Machine-learning estimates, not calculations

film of TaTe₄(100) (P4/mcc) on Pt₂Ge(101̄1) (P6̄2m) by surrogate r²SCAN+rVV10 -> ideal work of separation 1.4 J/m^2
P4/mcc TaTe4(100) on Fm-3m Au(110) by surrogate r²SCAN+rVV10 -> ideal work of separation 1 J/m^2
film of TlBiTe₂(0001) (R3̄m) on GeSe(100) (Pnma) by surrogate r²SCAN+rVV10 -> ideal work of separation 0.3 J/m^2
film of Nb₃Al₂C(110) (P4₁32) on RbYS₂(0001) (R3̄m) by surrogate r²SCAN+rVV10 (remark: this method failed a lab check: work of separation) -> ideal work of separation 0.4 J/m^2
film of Hf₃Si₂(100) (P4/mbm) on AuSn(0001) (P6₃/mmc) by surrogate r²SCAN+rVV10 -> ideal work of separation 3.4 J/m^2
film of NaCl(100) (Fm3̄m) on AuI(001) (P4₂/ncm) by surrogate r²SCAN+rVV10 -> ideal work of separation 0.2 J/m^2
P63/mmc Cd(0001) on Pm-3m PaIr3(100) by surrogate r²SCAN+rVV10 -> ideal work of separation 3 J/m^2
Al₃Sc(111) coating on ruthenium diboride-structured RuB₂(210) by surrogate r²SCAN+rVV10 (remark: this method has passed no lab check, and failed one on pairs that react) -> ideal work of separation 3.1 J/m^2
film of RuAl(100) (Pm3̄m) on NbN(100) (Fm3̄m) by surrogate r²SCAN+rVV10 -> ideal work of separation 5.9 J/m^2
film of TiN(100) (Fm3̄m) on Os(101̄0) (P6₃/mmc) by surrogate r²SCAN+rVV10 -> ideal work of separation 3.1 J/m^2
film of Y₅Ge₃(0001) (P6₃/mcm) on Co₂Si(101) (Pnma) by surrogate r²SCAN+rVV10 -> ideal work of separation 3.3 J/m^2
film of V₂C(110) (Pbcn) on Co(100) (Fm3̄m) by surrogate r²SCAN+rVV10 -> ideal work of separation 4.9 J/m^2
film of Hf(101̄0) (P6₃/mmc) on LaCuO₂(011̄2) (R3̄m) by surrogate r²SCAN+rVV10 (remark: this method failed a lab check: work of separation) -> ideal work of separation 2.5 J/m^2
film of ScNiSb(110) (F4̄3m) on CdSnP₂(110) (I4̄2d) by surrogate r²SCAN+rVV10 -> ideal work of separation 2.2 J/m^2
Pnma LaScO3(100) on I-42d ZnSnP2(110) by surrogate r²SCAN+rVV10 -> ideal work of separation 1.3 J/m^2
Ce(111) coating on Fe2P-structured Pd₂Si(0001) by surrogate r²SCAN+rVV10 (remark: this method has passed no lab check, and failed one on pairs that react) -> ideal work of separation 3.1 J/m^2
film of Zr₂InN(101̄0) (P6₃/mmc) on V₃Sn(100) (Pm3̄n) by surrogate r²SCAN+rVV10 -> ideal work of separation 2.4 J/m^2
film of PtIn₂(111) (Fm3̄m) on SrAgP(0001) (P6₃/mmc) by surrogate r²SCAN+rVV10 (remark: this method failed a lab check: work of separation) -> ideal work of separation 1.2 J/m^2
film of CuS₂(100) (Pa3̄) on Cu₂ZnGeTe₄(001) (I4̄) by surrogate r²SCAN+rVV10 (remark: this method failed a lab check: work of separation) -> ideal work of separation 0.7 J/m^2
film of IrSi(010) (Pnma) on NbN(101̄1) (P6̄m2) by surrogate r²SCAN+rVV10 -> ideal work of separation 3.8 J/m^2
CoAl(110) coating on rock salt-structured NbC(001) by surrogate r²SCAN+rVV10 (remark: this method has passed no lab check, and failed one on pairs that react) -> ideal work of separation 2.7 J/m^2
Pt₃Sn(111) coating on zircon-structured ScPO₄(100) by surrogate r²SCAN+rVV10 (remark: this method failed a lab check: a work of adhesion's change between two substrates) -> ideal work of separation 0.5 J/m^2
film of FePd(001) (P4/mmm) on LaNi₂(111) (Fd3̄m) by surrogate r²SCAN+rVV10 -> ideal work of separation 3 J/m^2
Ce(111) coating on fluorite-structured SrF₂(110) by surrogate r²SCAN+rVV10 (remark: this method failed a lab check: a work of adhesion's change between two substrates) -> ideal work of separation 0.8 J/m^2